Calculated results with some random noise added

- BeO (P63mc), C_O-V_O pair [-2], wurtzite: approximate r2SCAN (remark: At the highest saddle the closed shell isn't the lowest electronic state) migration barrier (within the (0 0 1) plane) 5.22 eV
- SiC, substitutional As on the Si sublattice diffusing with a Si vacancy, q = 0, 3C, unpaired electrons: 1: approximate r2SCAN long-range migration barrier (in all three dimensions) 3.94 eV
- Hf0.5Zr0.5O2 in hafnia's polar orthorhombic form, with Hf and Zr in alternate (001) planes, F on O's site next to N on O's site: approximate HSE06 binding energy (positive if they attract) (F_O(-1) + N_O(-1) → F_O–N_O(-2)) -0.01 eV
- o-HfO2 (Pca21), V_Hf vacancy next to an O vacancy: approximate HSE06 (remark: the host may rearrange around v_Hf–v_O(+2); a lower state of v_Hf–v_O(+2) may be missing; v_Hf(0) can rearrange into a lower defect; the host may rearrange around v_Hf(0); v_Hf can rearrange into a lower defect) Fermi-level-dependent binding energy at the host's own trapped hole's level 1.31 eV
- monoclinic ZrO2 (P21/c), substitutional Mg on the Zr site next to La occupying one Zr site: approximate HSE06 (remark: the host may rearrange around La_Zr–Mg_Zr(0)) binding energy (positive if they attract) (La_Zr(0) + Mg_Zr(0) → La_Zr–Mg_Zr(0)) 0.76 eV
- α-Al2O3, nearest-neighbor pair of a Cu interstitial and La on the Al site: approximate HSE06 (remark: La_Al–Cu_i(+2) is lower with its parts further apart) ε(+3/+2) − E_V 0.94 eV
- germanium, Al on Ge's site next to a vacancy of Ge: approximate HSE06 (remark: Al_Ge–v_Ge(-2) may not be converged) binding energy for all-neutral constituents 0.57 eV
- cubic Y2O3 (Ia-3), F on O's site next to interstitial H: approximate HSE06 energy of the +2/0 transition above the valence band top 3.24 eV
- AlN (P63mc), Sn_Al–V_Al pair with charge -2, wurtzite: approximate HSE06 migration barrier (within the (0 0 1) plane) 2.18 eV
- C (Fd-3m), Be_C-H_i complex: approximate HSE06 E(0/-1) − E_VBM 0.99 eV
- Cu2O, Sn in interstitial configuration with charge 0, cuprite: approximate r2SCAN (remark: The lowest form's or the saddle's largest moves, in the smaller cell and then in HSE06, add up to over 0.8 Å, so HSE06's value is less sure) kinetic barrier to long-range diffusion (in all three dimensions) 0.89 eV
- zinc-blende GaAs, complex of the As vacancy and a H interstitial: approximate HSE06 (remark: v_As–H_i can rearrange into a lower defect; v_As can rearrange into a lower defect) binding energy for E_F pinned at mid-gap 1.75 eV
- anatase TiO2, Fe interstitial with charge +3, unpaired electrons: 5: approximate HSE06 energy barrier for diffusion (excluding formation) (in all three dimensions) 1.07 eV
- fluorite CaF2, Na on Ca's site next to a vacancy of F: approximate HSE06 binding energy for all-neutral constituents 7.17 eV
- orthorhombic Si2N2O, interstitial Ag atom in the +1 charge state: approximate r2SCAN diffusion barrier (along [0 0 1]) 1.02 eV
- zinc-blende GaP (F-43m), O on P's site: approximate HSE06 transition level above valence band (+1/0) 1.28 eV
- wurtzite GaN, C_Ga-N_i pair: approximate HSE06 location of ε(+1/0) above the valence band edge 1.98 eV
- α-quartz SiO2 (P3221), As_Si-As_Si complex: approximate HSE06 (remark: the host may rearrange around As_Si–As_Si(0)) E_B (neutral) 2.43 eV
- MgO (Fm-3m), 1NN complex of a single H interstitial with the Sc_Mg substitutional defect: approximate HSE06 binding energy for all-neutral constituents 3.49 eV
- HfSiO4 (I41/amd), single O vacancy adjacent to the B_Si substitutional defect: approximate HSE06 fixed-charge binding energy (q = +2) 1.94 eV
- zinc-blende ZnTe, interstitial N [0], unpaired electrons: 1: approximate r2SCAN (remark: The search reached its limit of time before it had tried every likely hop, so a lower path is likelier than usual) kinetic barrier to long-range diffusion (in all three dimensions) 0.78 eV
- zinc-blende AlAs, C in interstitial configuration, q = -2: approximate r2SCAN migration barrier (in all three dimensions) 1.13 eV
- zinc-blende GaSb, Zn_Ga-V_Ga complex: approximate HSE06 (remark: the host may rearrange around Zn_Ga–v_Ga(0)) defect-pair binding energy for Zn_Ga(-1) + v_Ga(-1) + 2 h⁺ → Zn_Ga–v_Ga(0) 0.58 eV
- B4 ZnO, Cl on the O site paired with substitutional Cu on the Zn sublattice: approximate HSE06 pair binding energy (Cl_O(+1) + Cu_Zn(0) → Cl_O–Cu_Zn(+1)) 0.36 eV
- hexagonal La2O3 (P-3m1), interstitial H next to interstitial O: approximate HSE06 transition level above valence band (+1/-1) 2.58 eV
- tetragonal SrTiO3, Mn interstitial, q = +3, unpaired electrons: 4: approximate r2SCAN energy barrier for diffusion (excluding formation) (in all three dimensions) 1.45 eV
- silicon, Zn on the Si site: approximate HSE06 charge transition level (-1/-2) below the conduction band minimum 0.62 eV
- orthorhombic YF3, S atom at an interstitial site in the +2 charge state: approximate r2SCAN rate-limiting migration barrier (along [0 1 0]) 0.99 eV
- zinc-blende CdTe, Cl on Te's site next to Ga on Cd's site: approximate HSE06 energy released by the reaction Cl_Te(+1) + Ga_Cd(+1) + 2 e⁻ → Cl_Te–Ga_Cd(0) 0.43 eV
- rutile GeO2, O vacancy beside a Si atom occupying a Ge site: approximate HSE06 fixed-charge binding energy for Si_Ge(0) + v_O(0) → Si_Ge–v_O(0) 0.16 eV
- zinc-blende InP, O_P substitution beside Mg substituting for In: approximate HSE06 binding energy when E_F lies at the conduction band's bottom 0.97 eV
- β-gallium oxide (C2/m), interstitial vanadium diffusion, +3 charge state, unpaired electrons: 2: approximate r2SCAN meta-GGA (remark: In r2SCAN a form with the displaced host atom further from the guest, or the host further rearranged, lies up to 0.2 eV below the lowest compact form) migration barrier along [0 0 1] 0.34 eV